crystal & space group & case & functional & remark & result \\
\hline
Zn2Ni16Pt17Rh & Ibam & (130) surface plane & ML-r²SCAN & - & vacuum work function 5.0 eV \\
cubic beryllium selenide (110)/cubic cesium hexachlorostannate (110) stack & - & - & ML-r2SCAN+rVV10 & this method failed a lab check & work of separation per unit area 0.2 J/m2 \\
KY3MgTeSe3S2 & Immm & - & ML-r²SCAN & - & effective mass of a hole (m*h) 0.7 m_0 \\
GdTi2Sn2BO11 & P-1 & - & ML-r²SCAN & - & ΔEf -2.8 eV per atom \\
monolayer MoTe2 on Hf(0001) & - & - & ML-r2SCAN+rVV10 with HSE06 band edges & this method failed a lab check & Schottky barrier Φn 0.6 eV \\
Sc2S3 & R-3c & S vacancy, in the growth that favours it most & ML-r2SCAN with HSE06 band edges & further charges may be stable & ΔHf (EF = E_VBM + Eg/2) 1.1 eV \\
YAlAgAu & Cmcm & - & ML-r²SCAN & - & ΔEf -0.6 eV per atom \\
C14H15NO6 & P-1 & - & ML-r2SCAN+rVV10 & - & me* 8 m_0 \\
P2SeN18Cl & P2_1/c & (100) surface plane & ML-r2SCAN+rVV10 & - & ionisation energy 7.1 eV \\
C7H14ClNS2Sn & P-1 & - & ML-HSE06 & - & predicted band gap 4.4 eV \\
Ni3SnGe2 & Immm & - & ML-r²SCAN & - & B0 141 GPa \\
ruthenium aluminide (110) on top of lithium tantalate (10−10) (lithium niobate type) & - & - & ML-r2SCAN+rVV10 & this method failed a lab check & interface separation energy 1.3 J/m2 \\
zinc(0001) on top of lanthanum scandate (001) (orthorhombic perovskite type) & - & - & ML-r2SCAN+rVV10 with HSE06 band edges & - & Schottky barrier Φn 2.3 eV \\
Cmcm TiSi2(010) on Pnnm In4Se3(010) & - & - & ML-r2SCAN+rVV10 with HSE06 band edges & this method failed a lab check & Schottky barrier Φn 0.0 eV \\
Fr4K6Sn5Bi3F2 & P-1 & - & ML-r2SCAN+rVV10 & - & me* 0.5 m_0 \\
Ca3BN3 & P4/mmm & N vacancy & ML-DD-RSH-CAM & further charges may be stable & ε(0/-1) − Ev 2.2 eV \\